# Machine-learning estimates for real and hypothetical materials (not simulated directly)

Q: What does ML-r2SCAN give for La$_{2}$CuCl$_{6}$Al in P$\bar{6}$m2?
A: The average sound velocity is 2.14 km/s.

Q: What does ML-r2SCAN give for Cr$_{2}$CoSe$_{4}$ in R32?
A: The average sound velocity is 2.96 km/s.

Q: What does ML-r2SCAN+rVV10 give for Y$_{4}$BaSe$_{5}$ in C2/m?
A: The average sound velocity is 2.84 km/s.

Task: estimate the ML-r2SCAN result for Pb$_{5}$In$_{4}$Ca in Cmmm.
Answer: average sound velocity 1.090 km/s

Q: What does ML-r2SCAN give for Ti$_{4}$Ac$_{2}$O$_{11}$ in C2/c?
A: The average sound velocity is 3.49 km/s.

Q: What does ML-r2SCAN give for Zr$_{8}$C$_{4}$N$_{3}$ in R$\bar{3}$m?
A: The average sound velocity is 5.31 km/s.

Task: estimate the ML-r2SCAN result for Fe$_{2}$Mn$_{5}$Ge in I4/mcm.
Answer: average sound velocity 3.23 km/s

Q: What does ML-r2SCAN give for NiCrY$_{3}$Ca$_{3}$C$_{8}$ in P2/m?
A: The average sound velocity is 4.06 km/s.